Surrogate-model predictions

{"formula": "Ge(100) [Fd-3m] with a Ba3SnO(100) [Pm-3m] overlayer", "xc": "ML-predicted r²SCAN+rVV10", "remark": "this method failed a lab check: work of separation", "separation work [J/m^2]": 1.66}
{"formula": "Ni(001) bonded to LaInO3(001)", "xc": "ML-predicted r²SCAN+rVV10", "remark": "this method failed a lab check: a work of adhesion's change between two substrates", "ideal work of separation (W_sep) [J/m^2]": 2.1}
{"formula": "NbN(10-10) [P-6m2] with a TiIr3(100) [Pm-3m] overlayer", "xc": "ML-predicted r²SCAN+rVV10", "separation work [J/m^2]": 3.77}
{"formula": "Fm-3m HfO2(110) on Pm-3m CsAu(110)", "xc": "ML-predicted r²SCAN+rVV10", "separation work [J/m^2]": 0.66}